Values estimated by a neural network (not first-principles results):

We ran ML-r2SCAN on perovskite calcium stannate and found that its total infrared intensity is 3748 km/mol.
When NiCaMgF6 in P42nm is calculated with ML-r2SCAN+U and HSE06, the total infrared intensity is 2324 km/mol.
When AgZn(BF4)F2 in #1 is calculated with ML-r2SCAN, the total infrared intensity is 2854 km/mol.
When TmSc3O6 in #52 is calculated with ML-r2SCAN, the total infrared intensity is 10284 km/mol.
When CsTbSe2 in #166 is calculated with ML-r2SCAN+rVV10 and r2SCAN, the total infrared intensity is 798 km/mol.
When CsCrAs2S7 in #5 is calculated with ML-r2SCAN and HSE06, the total infrared intensity is 2437 km/mol.
We ran ML-r2SCAN+rVV10 and r2SCAN on MgHgSi2P4 in #82 and found that its total infrared intensity is 3600 km/mol.
When FeNbO2F4 in #5 is calculated with ML-r2SCAN+U and HSE06, the total infrared intensity is 7685 km/mol.